Machine-learning estimates, not calculations

crystal & symmetry & case & method & result \\
\hline
wurtzite beryllium oxide & #186 & pair made of a sodium-on-beryllium substitution and a nickel-on-beryllium substitution & ML-predicted hybrid DFT (HSE06) & pairing energy (positive = bound) for Na_Be⁻¹ + Ni_Be⁻² → (Na_Be-Ni_Be)⁻³ -0.78 eV \\
low quartz (silica) & - & pair made of iron at an interstitial site and potassium at an interstitial site & ML-hybrid DFT (HSE06) & pairing energy (positive = bound) for Fe_i⁰ + K_i⁺¹ → (Fe_i-K_i)⁺¹ 0.29 eV \\
β-gallium(III) oxide & - & pair made of a tantalum-on-gallium substitution and hydrogen at an interstitial site & estimated hybrid DFT (HSE06) & pairing energy (positive = bound) for Ta_Ga⁺² + H_i⁺¹ → (Ta_Ga-H_i)⁺³ -0.69 eV \\
alpha-germanium & - & pair made of a substitutional indium impurity and a substitutional silicon impurity & estimated hybrid DFT (HSE06) & pairing energy (positive = bound) for p-type limit, EF = Ev 0 eV \\